Surrogate-model predictions for possibly hypothetical materials (not first-principles results):

NaGe2I5 (#65)
functional: ML-r2SCAN+rVV10
remark: without LO-TO splitting
ω_max(Γ): 171 1/cm

Tb2Y2Br3N2Cl3 (#4)
functional: ML-r²SCAN
remark: without LO-TO splitting
ω_max(Γ): 649 1/cm

Li4Mn2PdF12 (I41/amd)
functional: ML-r2SCAN+U
remark: without LO-TO splitting
ω_max(Γ): 587 1/cm

nickel manganese selenide NiMnSe3 (#148)
functional: ML-r²SCAN
remark: without LO-TO splitting
ω_max(Γ): 260 1/cm

Sc3Ag2B3F24 (#161)
functional: ML-r²SCAN
remark: without LO-TO splitting
ω_max(Γ): 1082 1/cm

barium zinc indium oxide BaZnIn2O5 (#5)
functional: ML-PBE0
remark: without LO-TO splitting
ω_max(Γ): 645 1/cm

YCo3 intermetallic (#221)
functional: ML-r²SCAN
remark: without LO-TO splitting
ω_max(Γ): 245 1/cm

Ti5Al8B26 (R-3m)
functional: ML-r²SCAN
remark: without LO-TO splitting
ω_max(Γ): 1023 1/cm

cesium platinum uranium selenide Cs2Pt3USe6 (#69)
functional: ML-r2SCAN+rVV10
remark: without LO-TO splitting
ω_max(Γ): 241 1/cm

RbK3(TeO3)2 (#147)
functional: ML-r²SCAN
remark: without LO-TO splitting
ω_max(Γ): 772 1/cm

C11H11BrO2S (Cc)
functional: ML-r2SCAN+rVV10
remark: without LO-TO splitting
ω_max(Γ): 3145 1/cm

magnesium ruthenium fluoride Mg2RuF6 (#2)
functional: ML-r²SCAN
remark: without LO-TO splitting
ω_max(Γ): 560 1/cm

cesium copper hafnium sulfide CsCuHfS3 (#159)
functional: ML-r²SCAN
remark: without LO-TO splitting
ω_max(Γ): 338 1/cm

barium scandium americium oxide Ba3Sc2AmO9 (#164)
functional: ML-r²SCAN
remark: without LO-TO splitting
ω_max(Γ): 734 1/cm

B2H10N2O12S4Zn3 (#15)
functional: ML-r2SCAN+rVV10
remark: without LO-TO splitting
ω_max(Γ): 3775 1/cm

Sr6N2O11 (#84)
functional: ML-r²SCAN
remark: without LO-TO splitting
ω_max(Γ): 1141 1/cm